Surrogate-model predictions (not first-principles results)

Within ML-r2SCAN+rVV10 on a learned potential's paths, interstitial Pb diffusion in PbO [Fm-3m] (ion charge: 2, path: the easiest) is found to have an E_mig of 0.2 eV. Within ML-r2SCAN, amorphous W49N27H24 at 2.378 g/cm³ (remark: a learned potential made the glass) is found to have a static relative permittivity ε_r of 15. Within ML-r2SCAN, Sc2TiO5(010) [Cmc21] is found to have a surface energy of 1.1 J/m^2. La on Hg's site in HgMg2O3 [Cc] was studied in ML-HSE06 (remark: further charges may be stable), where its E(+/0) - E_VBM equals 2.3 eV. Within ML-r2SCAN+rVV10, amorphous Al0.53Ca0.31Si0.16O1.42 (remark: a learned potential made the glass) is found to have an E_form of -3.2 eV/atom. Within ML-r2SCAN, the (001) surface of Li5AsS4Br2 [Amm2] is found to have a surface energy of 0.2 J/m^2. amorphous Ni0.93N0.07 was studied in ML-r2SCAN (remark: a learned potential made the glass), where its mass density equals 8.7 g cm⁻³. CsMn2V2O7Br [Pma2] was studied in ML-r2SCAN+U, where its hole effective mass m_h* equals 10 m₀. Rb2Tl3Ni10Te15(10-12) [P-3m1] was studied in ML-r2SCAN+rVV10, where its vacuum work function equals 4.4 eV. Within ML-r2SCAN+rVV10 with HSE06 band edges, Er on Pb's site in PbTe [Fm-3m] (remark: further charges may be stable; 4f levels left out) is found to have an E(+/0) - E_VBM of 1.1 eV. Within ML-HSE06 + SOC, In0.5625Ga0.4375P/In0.3125Al0.6875As0.5625Sb0.4375 on InP(001) (remark: this method failed a lab check) is found to have a conduction band offset ΔE_c (positive if lower in the first layer) of 0.5 eV. A neutral missing S atom (v(S)) in CaGa2Se2S2 [R-3m] (S-rich) was studied in ML-r2SCAN+rVV10, where its defect formation enthalpy ΔH_f equals 2.7 eV. Within ML-r2SCAN+rVV10, 1L WSi2N4 in contact with TiN(110) is found to have a W_ad (unrelaxed) of 0.7 J/m^2. Within an ML model of the study of adsorption in HSE06+D4 (starting from r2SCAN's structures), the (011) surface of GaZrO [P21/c] is found to have an energy change on hydrogen adsorption using the HSE06 hybrid functional with Grimme's D4 dispersion of -0.6 eV. Within ML-r2SCAN, Sr10Y5Sc12 [P6222] is found to have an estimated electronic band gap of 0.0 eV. Within ML-HSE06, Cd5(SeH)Se4F [Pmn21] is found to have an estimated electronic band gap of 1.7 eV.